Estimated by a model fitted to DFT

Formula  Symmetry  System  Theory  Remark  (2-/0) charge transition level above the VBM [eV]
monoclinic HfO2  P21/c  Br on O's site next to F on O's site  ML-predicted HSE06  shallow levels aren't counted  5.48